Surrogate-model predictions

PtTe(0001) (R3̄m) on top of CdS(111)A (F4̄3m) by surrogate r²SCAN+rVV10 (remark: this method failed a lab check: work of separation) => W_sep 0.44 J/m2